Estimates for ideal, clean interfaces

Within ML-r²SCAN+rVV10, hexagonal MnBi(10-10) deposited on hexagonal NiAs(10-10) is found to have a work of separation W_sep of 1.2 J/m^2.

orthorhombic ZrSi(010) deposited on defect chalcopyrite ZnAl2Se4(100) was studied in ML-r²SCAN+rVV10 (remark: this method failed a lab check: work of separation), where its work of separation W_sep equals 0.6 J/m^2.